At the ML model of the study of a defect (r²SCAN, against HSE06's band edges) level, interstitial Cu in Cd2OTe [I-42d, tetragonal] (remark: further charges may be stable) shows a defect formation energy E_f (EF at midgap, most favorable chemical potentials) of 0.12 eV. According to an ML model of the study of a defect (r²SCAN, against HSE06's band edges), interstitial H in Tm2O2Se [P-3m1, trigonal] (remark: further charges may be stable) has a defect formation energy E_f (EF at midgap, most favorable chemical potentials) of 1.54 eV. At the ML model of the study of a defect (r²SCAN, against HSE06's band edges) level, Al on a lattice site in Si [Fd-3m, cubic] (remark: further charges may be stable) shows a defect formation energy E_f (EF at midgap, most favorable chemical potentials) of 0.84 eV. At the ML model of the study of a defect (r²SCAN, against HSE06's band edges) level, interstitial S in CdGa2O4 [Fd-3m, cubic] (remark: further charges may be stable) shows a defect formation energy E_f (EF at midgap, most favorable chemical potentials) of 3.03 eV. At the ML-r²SCAN+rVV10 with HSE06 band edges level, Te vacancy in BaTeSe3 [Pnma] (in the growth that favours it most) (remark: further charges may be stable) shows a formation energy with the Fermi level at midgap of 0.89 eV. At the ML model of the study of a defect (r²SCAN, against HSE06's band edges) level, interstitial Zn in BeSnAs2 [I-42d, tetragonal] (remark: further charges may be stable) shows a defect formation energy E_f (EF at midgap, most favorable chemical potentials) of 2.77 eV. According to ML-r²SCAN with HSE06 band edges, a vacancy on the N sublattice in Al2N3 [Pbcn, orthorhombic] (optimal growth conditions for forming the defect) (remark: further charges may be stable) has a formation energy with the Fermi level at midgap of 1.44 eV. At the ML-r²SCAN with HSE06 band edges level, a Ta-on-La antisite in LaTaO4 [C2/c, monoclinic] (optimal growth conditions for forming the defect) (remark: further charges may be stable) shows a formation energy with the Fermi level at midgap of -0.12 eV.